Estimates, from a fitted model

# ML-estimated microhardness [HV]; ML-estimated enthalpy of formation from the elements [eV atom⁻¹]; ML-estimated total thermal conductivity [W/(m K)]; ML-estimated highest optical phonon frequency [cm⁻¹]
Ge5Mn3Nd2 (#72) is 498 -0.57 2.97 270
CrSe2 is 294 -0.63 7.7 280
AgMnO2 is 547 -1.38 3.67 649
Bi2Mg2Y is 236 -0.60 3.63 238
C4FeHfNbZr is 1876 -0.67 13.1 731
Ru5W is 632 -0.05 43.9 248
Co0.94O0.6S0.4 is 486 -0.91 7.4 496
Sc5Tb3O12 (#230) is 1218 -3.93 5.7 704
Cr2GdGe2C is 559 -0.41 6.2 539
Mg0.95Ni0.05F2 is 450 -3.78 11.4 538
Al0.394Ge4In0.591Ni2Pr4 is 486 -0.83 4.50 281
Sn4Cu is 153 -0.04 32.5 158
WFeNbN is 1178 -0.53 22.0 550
Y2Ge is 372 -0.83 3.76 207
AuSbSe is 264 -0.14 1.22 200
Ce0.64Nd0.36B6 is 2909 -0.53 45.1 1295
ScRh3Si is 741 -0.97 4.76 382
CuCeN2 is 831 -1.01 8.7 616
Zn2Ti4O is 790 -1.00 5.7 513
Co2Te2.76Mo0.24O8 is 331 -1.28 1.59 816
W3B4 is 3036 -0.40 54 765
SnCeGe is 249 -0.70 10.2 206
Pd0.96Pt0.018Ba0.002Bi1.02Ag0.03Se0.94S0.02 is 283 -0.39 6.8 206
Sc2Rh2Pd4C is 518 -0.70 18.5 485
S1.04Ge1.544Sc0.386 (Fm-3m) is 280 -0.69 12.2 318
TlB4S3 is 635 -0.35 8.4 1120
Cu0.95Pd0.05Ir3B is 978 -0.14 24.3 553
Ni5VSc2B2 is 1081 -0.53 8.1 609
BaNdCuS3 is 278 -1.93 1.15 284
Yb1.64Er0.36Cr2C3 is 1109 -0.40 5.3 813
Co0.86Pd0.14 is 211 -0.02 91 279
ZrIn3 is 195 -0.36 52 177